Learned estimates of DFT results for known or invented materials (not calculations).

| formula | space group | method | result |
|---|---|---|---|
| Se4 Si1 Sr2 | P2_1/c | ML-HSE | electronic permittivity 5.2 |
| Li2CdSnS4 | I-42m | ML-r²SCAN | electronic permittivity by r2SCAN 4.7 |
| Mo1 O36 W11 | Pmmm | ML-HSE | electronic permittivity 5.8 |
| Be3Co3Ge2N3O7 | P-1 | ML-HSE | electronic permittivity 4.5 |
| Al3 Bi2 O15 Sc1 Zn6 | P6_3/mmc | ML-HSE | electronic permittivity 3.9 |
| PbGeSe2 | Pmc21 | ML-HSE | electronic permittivity 13 |
| W2Si3O12 | P321 | ML-r2SCANh | electronic permittivity 3.3 |
| Ba1 Ga2 S12 Zn1 | C2/c | ML-HSE06, on the structure from r2SCAN | electronic permittivity in HSE06 4.9 |
| PtSnCO6 | P21 | ML-HSE | electronic permittivity 4.5 |
| titanite-type CaAlSiO4F | - | ML-r2SCANh | electronic permittivity 2.8 |
| Ba4 Co1 O8 Sb1 | Cmmm | ML-HSE | electronic permittivity 4.2 |
| Ni3 O10 P2 Ti1 | P2_1/m | ML-HSE | electronic permittivity 3.5 |
| Ce2 Co2 Cr10 O27 Sc2 Si2 | P-1 | ML-HSE | electronic permittivity 4.5 |
| Ca2La2NiTi3O12 | P1 | ML-r²SCAN | electronic permittivity 5.6 |
| Y2Mn2FeBO8 | Cmcm | ML-HSE | electronic permittivity 4.2 |
| Fr2Cs2Mn3F10 | P63cm | ML-HSE | electronic permittivity 2.4 |
| Ga2 O8 Sc2 Sn1 Zn1 | P-1 | ML-HSE | electronic permittivity 4.0 |
| Br1 Cd2 P1 S2 Zn2 | P222_1 | ML-r²SCAN | electronic permittivity by r2SCAN 5.7 |
| B4 Ba2 O12 Si1 Ti1 | C2/c | ML-HSE | electronic permittivity 3.1 |
| Bi1 K1 Li1 Tl1 | P2_13 | ML-HSE | electronic permittivity 16 |
| C6H6MnO6S | Pnma | ML-r²SCAN | electronic permittivity 2.9 |
| Br6 K1 Mg1 U1 | P-31c | ML-HSE | electronic permittivity 3.0 |
| Ba6Na4Al5Ga5Sb6Te14 | Pm | ML-r²SCAN | electronic permittivity by r2SCAN 8 |
| Ra3MoO6 | Fm-3m | ML-r²SCAN | electronic permittivity 4.6 |
| K4 O3 Zn1 | Cc | ML-r²SCAN | electronic permittivity 3.0 |
| Co1 O6 Pr2 Ti1 | C2/c | ML-r2SCAN+U and HSE06 | electronic permittivity 4.8 |
| Bi1 Cd6 P23 Si12 Sr6 | P1 | ML-r²SCAN | electronic permittivity by r2SCAN 10 |
| Cs3Cd2SbO6 | C2/m | ML-r²SCAN | electronic permittivity by r2SCAN 4.0 |
| Ge1 O8 Zr3 | C222 | ML-HSE06, on the structure from r2SCAN | electronic permittivity in HSE06 4.1 |
| C7H5BF2O3 | P21/c | ML-r²SCAN | electronic permittivity by r2SCAN 2.7 |
| Ag1 O8 V3 | P-3m1 | ML-r²SCAN | electronic permittivity by r2SCAN 6.4 |
| C12H22N4O10 | P-1 | ML-HSE | electronic permittivity 2.5 |